# Properties predicted by machine learning for materials that may not exist

ML-HSE06 on a learned potential's paths predicts that vacancy-mediated Te self-diffusion in Bi2Te7Ti2 (space group Fd-3m) (ion charge: -2, path: the easiest) has an activation energy for migration of 0.75 eV. ML-r2SCAN on a learned potential's paths gives Ag_i migration in AgFeS2 (silver iron disulfide) (space group I-42d) (ion charge: 1, path: the easiest) an activation energy for migration of 0.06 eV. ML-r2SCAN+U on a learned potential's paths predicts that vacancy-mediated Zr self-diffusion in S4TeZr (space group P2/c) (ion charge: 2, path: the easiest) has an activation energy for migration of 1.42 eV. ML-r2SCAN+rVV10 on a learned potential's paths predicts that vacancy-mediated Se self-diffusion in Al2GeSe (space group Cmme) (ion charge: -2, path: the easiest) has an activation energy for migration of 1.68 eV.